{"formula": "triclinic C₂₆H₁₈N₄", "sg": "P1̄, no. 2", "xc": "ML-r²SCAN+rVV10", "formation energy [eV/atom]": 0.07}
{"formula": "monoclinic YCuBiSb₅", "sg": "C2/m, no. 12", "xc": "ML-r2SCAN meta-GGA", "formation energy [eV/atom]": -0.24}
{"formula": "La10YCoGe2", "sg": "Cm", "xc": "ML-r2SCAN meta-GGA", "formation energy [eV/atom]": -0.27}
{"formula": "trigonal Li₆Zn₂Mg", "sg": "P3̄m1, no. 164", "xc": "ML-r2SCAN meta-GGA", "formation energy [eV/atom]": -0.08}
{"formula": "tetragonal CuMg₄Pd₅", "sg": "P4/mmm, no. 123", "xc": "ML-r2SCAN meta-GGA", "formation energy [eV/atom]": -0.61}
{"formula": "orthorhombic Zn₄NiPdPtRh", "sg": "Imm2, no. 44", "xc": "ML-r2SCAN meta-GGA", "formation energy [eV/atom]": -0.46}
{"formula": "orthorhombic Ba₅Ni₂Au₃Pb₅", "sg": "Imm2, no. 44", "xc": "ML-r2SCAN meta-GGA", "formation energy [eV/atom]": -0.56}
{"formula": "cubic TiFeCoSi", "sg": "F4̄3m, no. 216", "xc": "ML-r2SCAN meta-GGA", "formation energy [eV/atom]": -0.54}
{"formula": "rhombohedral Ca₄Ga₂ZrTeO₁₂", "sg": "R3̄m, no. 166", "xc": "ML-HSEsol", "formation energy [eV/atom]": -2.57}
{"formula": "monoclinic Ra₃B₃AsSeO₁₂", "sg": "C2, no. 5", "xc": "ML-r2SCAN meta-GGA", "formation energy [eV/atom]": -2.42}
{"formula": "monoclinic Ce₅N₆Br₃", "sg": "C2/m, no. 12", "xc": "ML-r2SCAN meta-GGA", "formation energy [eV/atom]": -1.77}
{"formula": "rhombohedral ScCu₃Zn₈", "sg": "R3m, no. 160", "xc": "ML-r2SCAN meta-GGA", "formation energy [eV/atom]": -0.15}
{"formula": "orthorhombic CdHgGe₂Te₆", "sg": "Pnnn, no. 48", "xc": "ML-r2SCAN meta-GGA", "formation energy [eV/atom]": -0.15}
{"formula": "monoclinic Sc₄Pd₅Al₂", "sg": "P2/m, no. 10", "xc": "ML-r2SCAN meta-GGA", "formation energy [eV/atom]": -0.82}
{"formula": "SrY4Sb4Te", "sg": "P63mc", "xc": "ML-r2SCAN meta-GGA", "formation energy [eV/atom]": -1.48}
{"formula": "orthorhombic Pb₃Ru₄C₁₃", "sg": "Pmma, no. 51", "xc": "ML-r2SCAN meta-GGA", "formation energy [eV/atom]": 0.18}
{"formula": "tetragonal MgHf₃", "sg": "I4/mmm, no. 139", "xc": "ML-r2SCAN meta-GGA", "formation energy [eV/atom]": 0.09}
{"formula": "orthorhombic CrCaC", "sg": "Pmm2, no. 25", "xc": "ML-r2SCAN meta-GGA", "formation energy [eV/atom]": -0.02}
{"formula": "tetragonal MgAg₄Au₅", "sg": "P4/mmm, no. 123", "xc": "ML-r2SCAN meta-GGA", "formation energy [eV/atom]": -0.18}
{"formula": "cubic ThHf₇C₈", "sg": "Fm3̄m, no. 225", "xc": "ML-r2SCAN meta-GGA", "formation energy [eV/atom]": -0.91}
{"formula": "monoclinic SrY₃Sc₃SiAg₂S₁₃", "sg": "Cm, no. 8", "xc": "ML-rev-vdW-DF2", "formation energy [eV/atom]": -1.69}
{"formula": "tetragonal MgMoCu", "sg": "P4₂/mnm, no. 136", "xc": "ML-r2SCAN meta-GGA", "formation energy [eV/atom]": 0.08}
{"formula": "trigonal Y₃Mg₂Sn", "sg": "P3̄m1, no. 164", "xc": "ML-r2SCAN meta-GGA", "formation energy [eV/atom]": -0.37}
{"formula": "LiNdW2S8", "sg": "I-4", "xc": "ML-HSE06 hybrid DFT", "formation energy [eV/atom]": -0.99}
{"formula": "monoclinic Na₅Nb₁₂N₂₀", "sg": "C2/m, no. 12", "xc": "ML-r2SCAN meta-GGA", "formation energy [eV/atom]": -1.06}
{"formula": "hexagonal ScRh₂Cu₃", "sg": "P6/mmm, no. 191", "xc": "ML-r2SCAN meta-GGA", "formation energy [eV/atom]": -0.26}
{"formula": "rhombohedral HgCl₂", "sg": "R3̄m, no. 166", "xc": "ML-r²SCAN+U+rVV10", "formation energy [eV/atom]": -0.78}
{"formula": "Mn10Ge6B", "sg": "P-31m", "xc": "ML-r2SCAN meta-GGA", "formation energy [eV/atom]": -0.18}
{"formula": "orthorhombic BaCa₄Rh₂", "sg": "Ima2, no. 46", "xc": "ML-r2SCAN meta-GGA", "formation energy [eV/atom]": -0.24}
{"formula": "tetragonal Ca₃Sc₂Ni₃Ir₉", "sg": "I4mm, no. 107", "xc": "ML-r2SCAN meta-GGA", "formation energy [eV/atom]": -0.44}
{"formula": "monoclinic Ga₂MnO₅", "sg": "P2₁/c, no. 14", "xc": "ML-HSE06 hybrid DFT", "formation energy [eV/atom]": -1.83}
{"formula": "cubic IrPdZnPb", "sg": "F4̄3m, no. 216", "xc": "ML-r2SCAN meta-GGA", "formation energy [eV/atom]": -0.05}